Surrogate-model predictions

crystal; theory; interface separation energy [J m-2]
Zr5Te6(10-11)/CoPt(101); estimated r²SCAN+rVV10; 1.64
CoAsS(010)/AlAs(110); estimated r²SCAN+rVV10; 1.03
DyH2(111)/AuSn(0001); estimated r²SCAN+rVV10; 1.97
CuAl(10-1)/Al(110); estimated r²SCAN+rVV10; 2.45